According to ML-DFT (r2SCAN), PdRh3Si2 (space group Imma) has a reflectivity at 633 nm of 53.8 %.
At the ML-r2SCAN+rVV10 level, Bi₂OS₂ (space group Pnma) shows a Young's modulus of elasticity of 51 GPa.
According to ML-r2SCAN+rVV10 shifted to the HSE06 gap, C4H16Cl6N2Sn (space group Pnnm) has a static refractive index n(0) of 1.66.
At the ML-r2SCAN+rVV10 level, AgTlCuCl₆ (space group C2) shows a spacing between the uppermost valence band and the next one of like spin of 0.142 eV.
According to ML-DFT (r2SCAN), ordered Mg₇Ga₀.₅In₀.₅ (space group P4/mmm) has a product of electrical resistivity ρ and carrier mean free path λ of 10.7 ×10⁻¹⁶ Ω m².
According to ML-DFT (r2SCAN), FeCo₈ (space group I4/mmm) has a product of electrical resistivity ρ and carrier mean free path λ of 7.6 ×10⁻¹⁶ Ω m².
According to ML-r2SCAN with HSE06 band edges, Pt on Zr's site in NaCuZrS3 (space group Cmcm) (in the growth that favours it most) (remark: further charges may be stable) has a formation energy in the -1 charge state with the Fermi level at the valence band maximum of 2.41 eV.
At the ML-DFT (r2SCAN) level, Pu₇Te₈ (space group C2/m) shows a density of states at the Fermi level with spin-orbit coupling of 0.98 per eV per atom.
According to ML-hybrid DFT (HSE06), SnSeS (space group C2/m) has a Δn of 0.499.
According to ML-DFT (r2SCAN), YCuGa (space group C2/m) has an absorption cross section per unit volume of a small sphere in water from 400 to 700 nm of 22.2 μm²/μm³.
At the ML-r2SCAN+rVV10 level, ordered Al₂Te₂.₅S₀.₅ (space group Cm) (300 K) shows a percent of heat-carrying phonon scattering due to four-phonon processes of 11.7.
At the ML-DFT (r2SCAN) level, CeHfTa₆NiW₅ (space group P2₁/m) shows a density of states at the Fermi level with spin-orbit coupling of 0.84 per eV per atom.